Surrogate-model predictions for materials that may not exist (not simulated directly):

orthorhombic Y₂CuScSe₅ (Pnma) | ML-DFT (r2SCAN) | elastic constant (C33): 111 GPa